Learned estimates of DFT results for possibly hypothetical materials:

We ran ML-HSE on a H interstitial defect in Cu6Mg3Sn3Se4S8 (Cm) (remark: further charges may be stable) and found that its transition level above valence band (+1/0) is 1.05 eV.
When Sn substituting for In in InS (Pnnm) is calculated with ML-HSE (remark: further charges may be stable), the transition level above valence band (+1/0) is 1.78 eV.
When an O monovacancy in BaThO3 (Pm-3m) is calculated with ML-r2SCAN with HSE06 band edges (remark: further charges may be stable), the transition level above valence band (+1/0) is 4.19 eV.
We ran ML-HSE on Ag on In's site in Ag2InBTe4 (I-4) (remark: further charges may be stable) and found that its transition level above valence band (+1/0) is 0.01 eV.